# Properties predicted by machine learning

CuZn (110)/KCl (001) (rock salt structure) interface / ML-r2SCAN+rVV10 with HSE06 band edges / φ_Bn: 3.38 eV
V(110) on SiO2(111) (α-cristobalite structure) / ML-r2SCAN+rVV10 with HSE06 band edges / φ_Bn: 3.70 eV
Pt3Sn (111)/CaMoO4 (001) (scheelite structure) interface / ML-r2SCAN+rVV10 with HSE06 band edges / φ_Bn: 0.94 eV
Ru (0001)/KBr (110) (rock salt structure) interface / ML-r2SCAN+rVV10 with HSE06 band edges / φ_Bn: 2.08 eV
Mg (0001)/Y2SiO5 (−111) (X2 oxyorthosilicate structure) interface / ML-r2SCAN+rVV10 with HSE06 band edges / φ_Bn: 1.89 eV
RuAl (110)/SnO2 (100) (rutile structure) interface / ML-r2SCAN+rVV10 with HSE06 band edges / φ_Bn: -0.36 eV
CuAu (101)/MgF2 (101) (rutile structure) interface / ML-r2SCAN+rVV10 with HSE06 band edges / φ_Bn: 3.60 eV
Al (001)/LiTaO3 (10−10) (lithium niobate structure) interface / ML-r2SCAN+rVV10 with HSE06 band edges / φ_Bn: 0.65 eV
Re (0001)/Y2Si2O7 (111) (thortveitite structure) interface / ML-r2SCAN+rVV10 with HSE06 band edges / φ_Bn: 2.35 eV
Zn (0001)/SnO (001) (litharge structure) interface / ML-r2SCAN+rVV10 with HSE06 band edges / φ_Bn: -0.27 eV
Co (0001)/AlPO4 (10−12) (berlinite structure) interface / ML-r2SCAN+rVV10 with HSE06 band edges / φ_Bn: 2.90 eV
Au (001)/SrF2 (110) (fluorite structure) interface / ML-r2SCAN+rVV10 with HSE06 band edges / φ_Bn: 5.01 eV
Pt3Sn (111)/HfO2 (100) (polar orthorhombic hafnia structure) interface / ML-r2SCAN+rVV10 with HSE06 band edges / φ_Bn: 2.35 eV
Ag(001) on CaTiO3(100) (orthorhombic perovskite structure) / ML-r2SCAN+rVV10 with HSE06 band edges / φ_Bn: 0.23 eV
Pb (111)/LiYF4 (112) (scheelite structure) interface / ML-r2SCAN+rVV10 with HSE06 band edges / φ_Bn: 3.74 eV
Cu3Au (111)/BeAl2O4 (100) (olivine structure) interface / ML-r2SCAN+rVV10 with HSE06 band edges / φ_Bn: 5.32 eV
Cd(0001) on NaTaO3(010) (orthorhombic perovskite structure) / ML-r2SCAN+rVV10 with HSE06 band edges / φ_Bn: 0.46 eV
In(101) on Ga2O3(11−20) (corundum structure) / ML-r2SCAN+rVV10 with HSE06 band edges / φ_Bn: 0.35 eV
Cd (0001)/Zr-terminated SrZrO3 (010) (orthorhombic perovskite structure) interface / ML-r2SCAN+rVV10 with HSE06 band edges / φ_Bn: 1.80 eV
Ni (111)/YAlO3 (010) (orthorhombic perovskite structure) interface / ML-r2SCAN+rVV10 with HSE06 band edges / φ_Bn: 4.12 eV
Cu (111)/Li3PO4 (010) (lithiophosphate structure) interface / ML-r2SCAN+rVV10 with HSE06 band edges / φ_Bn: 4.43 eV
Sb(0001) on SrF2(110) (fluorite structure) / ML-r2SCAN+rVV10 with HSE06 band edges / φ_Bn: 5.05 eV
Ni(001) on SiC(11−20) (4H structure) / ML-r2SCAN+rVV10 with HSE06 band edges / φ_Bn: 1.63 eV
Ir(111) on Si2N2O(110) (sinoite structure) / ML-r2SCAN+rVV10 with HSE06 band edges / φ_Bn: 4.56 eV